Estimates, from a fitted model

Each compound, then its ML-estimated electrical resistivity [microhm-centimetres]
intermetallic Y(PtSn)2 = 41.9
YPbW2 = 81
SnTe4Rh = 111
Li2NiP (lithium nickel phosphide) = 25.8
LaPd2Sn = 92
Li5In2 = 23.1
Ca3Sn13S4 (calcium tin sulfide) = 55
TaNiS2 (tantalum nickel sulfide) = 243